Estimated by a model fitted to DFT

Formula & Symmetry & System & Method & Migration barrier [eV] \\
\hline
hexagonal aluminum nitride (AlN) & P6$_{3}$mc, No. 186 & C$_{\mathrm{i}}$ migration, wurtzite, q=+4 & ML-predicted DFT-r2SCAN & 1.96 \\
BeO & P63mc & Zr migration by the vacancy mechanism, wurtzite, on Be's site, paired with a vacancy of Be, charge 0 & ML-DFT-r2SCAN & 2.45 \\
ZnTe & F-43m & W migration by the vacancy mechanism, zinc-blende, on Zn's site, paired with a vacancy of Zn, charge -3 & surrogate DFT-r2SCAN & 1.55 \\
Al2O3 & C2/m & Br migration by the vacancy mechanism, θ-phase, on O's site, paired with a vacancy of O, charge +1 & ML-predicted DFT-HSE06 & 4.37 \\